Estimates from a network trained on simulations for known or invented materials.

ML-r2SCAN+rVV10 shifted to the HSE06 gap gives AuSCl$_{5}$ (space group P2$_{1}$/c, no. 14) an energy at which direct absorption first reaches 10 per micrometre of 3.09 eV.